{"compound": "LiPt2Zn2", "space_group": "P4/mbm", "method": "ML-r²SCAN", "volume [Å³ per atom]": 14}
{"compound": "Pd12Ag5Cu10Ti3", "space_group": "I4/m, No. 87", "method": "ML-r²SCAN", "plasmonic quality −ε1/ε2 at 633 nm": 0.3}
{"compound": "RaSrH4", "space_group": "P63/mmc", "method": "ML-r²SCAN", "bulk over shear modulus": 1.4}
{"compound": "BPW7F41", "space_group": "C2/c, No. 15", "method": "ML-r2SCAN+rVV10", "formation energy with spin-orbit coupling [eV/atom]": -2.9}
{"compound": "AgCoSc4", "space_group": "P4/mmm, No. 123", "method": "ML-r²SCAN", "mean interband ε2 from 800 to 2500 nm": 31}
{"compound": "YSc5Mg4", "space_group": "P4/mmm", "method": "ML-r²SCAN", "resistivity times mean free path along best axis [×10⁻¹⁶ Ω m²]": 17}
{"compound": "CuRh12B5", "space_group": "Immm, No. 71", "method": "ML-r²SCAN", "interband ε2 (1 eV)": 58}
{"compound": "AlCo8Ta7Ge8", "space_group": "F-43m, No. 216", "method": "ML-r²SCAN", "cohesive energy [eV/atom]": 5.8}
{"compound": "Y3Mg3GeIr3Pt5", "space_group": "Pmmm, No. 47", "method": "ML-r²SCAN", "least unscreened plasma energy over polarisations [eV]": 2.9}
{"compound": "BaKCsBr3O3", "space_group": "P-1, No. 2", "method": "ML-r2SCAN+rVV10", "hole density of states mass [m_e]": 6}
{"compound": "MgZrI6", "space_group": "P-31c", "method": "ML-r2SCAN+rVV10", "electron density of states mass [m_e]": 7}
{"compound": "Mo12F3Te", "space_group": "Pmmm, No. 47", "method": "ML-r²SCAN", "absorption of a small sphere in water (400 to 700 nm) [μm²/μm³]": 9}